Estimated by a model fitted to DFT

Task: estimate the estimated r2SCAN+rVV10 result for YNiBi(110) (F4̄3m) deposited on Cu₃VS₄(110) (P4̄3m).
Answer: interfacial work of separation 1.49 J/m²

Q: What does estimated r2SCAN+rVV10 give for TaB(111) (Cmcm) deposited on ScGe(111) (Cmcm)?
A: The interfacial work of separation is 3.26 J/m².